Rough figures, taken from calculations and perturbed at random.

The approximate DFT-HSE06 functional places the (0/-1) level relative to the valence band maximum for indium incorporated on the gallium sublattice next to lithium incorporated on the gallium sublattice (In_Ga–Li_Ga) in GaN at about 0.8 eV.
The approximate DFT-HSE06 result for the E_bind (neutral defects, positive if bound) of arsenic incorporated on the nitrogen sublattice next to a lithium interstitial (As_N–Liᵢ) in GaN is 0.0 eV.
With approximate DFT-r2SCAN, the migration barrier height along [0 0 1] for He migration by the interstitial mechanism in ZrSiO4 (I41/amd, zircon-type, charge 0) is about 0.20 eV.
Within the approximate DFT-HSE06 approximation, the E_bind (neutral defects, positive if bound) for O on F's site next to O on F's site in CaF2 (Fm-3m) takes the value about 1.64 eV.
The approximate DFT-r2SCAN segregation energy at the most favourable site for Pt solute in hcp Co at 800 K is -0.04 eV.
Applied to substitutional carbon next to substitutional zinc (C_Si–Zn_Si) in Si, approximate DFT-r2SCAN gives the (0/-1) level relative to the valence band maximum as 0.62 eV.
Approximate DFT-r2SCAN puts the energy of segregation to the interface from within InP for the Te-for-As or Te-for-P substitution at the heterointerface of In₀.₅Ga₀.₅As on (001)-oriented InP (1.43×10¹⁴ cm⁻²) at -0.10 eV.
Modelling tetragonal TiAl(001) deposited on triclinic Nb₂Se₉(001) (remark: this method failed a lab check: a barrier's change between two metals on one substrate) with approximate r2SCAN+rVV10 with HSE06 band edges, one finds that the Schottky barrier to the conduction band is about 0.10 eV.
For cubic OsSi(100)/tetragonal Na₂HgO₂(001), approximate r2SCAN+rVV10 with HSE06 band edges gives the ΔEc (OsSi relative to Na₂HgO₂) as -1.4 eV.
This section concerns scandium incorporated on the magnesium sublattice next to a hydrogen interstitial (Sc_Mg–Hᵢ) in MgO, whose metastable (+2/+1) level relative to the valence band maximum in approximate DFT-r2SCAN is 3.85 eV.
Within approximate DFT-r2SCAN, the activation energy for diffusion (Ea) for gold-vacancy-assisted migration of gold-site manganese in Au comes to 0.9 eV.
For reference, the approximate DFT-HSE06 (+1/0) level's depth below the conduction band minimum for Cl on O's site next to N on O's site in Cu2O (Pn-3m) (remark: Cl_O–N_O can rearrange into a lower defect) is about 1.8 eV.
The approximate DFT-r2SCAN functional places the E(d = 5.67 Å) − E(nearest pair) for q = 0 (lowest found) for Si on As's site next to Te on As's site in zinc-blende GaAs (F-43m) at about 0.1 eV.
Note on interstitial zinc diffusion in bixbyite In₂O₃ (charge state +2): migration energy (Em) for three-dimensional transport with approximate DFT-r2SCAN is about 0.5 eV.
